# ML estimates for real and hypothetical materials (not first-principles results)

We ran ML-r²SCAN on Y4Si3PPt3Rh6 in Pnma and found that its modulus of rigidity is 71 GPa. We ran ML-r²SCAN+rVV10 on a-Sb52Se28Ge20 (remark: a learned potential made the glass) and found that its volumetric mass density is 5.58 g/cc.